Estimates, from a fitted model

Columns: ML-estimated second-order elastic constant C11 [gigapascals]; ML-estimated bulk modulus [gigapascals]
OSb2Sr4, 90 46
MgS6TeW3, 150 75
Y0.2In0.8N, 220 130
Sr0.2Ba0.8S (Fm-3m), 90 48
CaCu2O6Pr2, 250 120
CrB1.9Ge0.1, 535 220
Fe0.99Rh0.01, 220 160
EuTi0.95Nb0.05Se3, 90 55
Cr0.33V0.67, 310 190
AlO, 210 130
Ta0.13W0.87, 500 290
InMnPSe5, 53 32
Mg0.03Al0.04Fe1.96Si3Pb2.97O12, 150 100
WTiCo, 330 230
CuAl0.85Ga0.15O2, 300 190
Ag3Al3O8Rb2Tl2, 90 54
cubic K3Ni (Fm-3m, cubic), 11 7.1
HoIn8Mn4, 120 70
Tl0.25Bi1.75Te3, 69 36
Y0.5V0.5, 100 68
MgTa2Pb3O9, 170 110
V0.34Ti0.66, 140 110
Br2Mo, 29 15
Ni0.215Fe0.6858Sc0.0762O, 270 170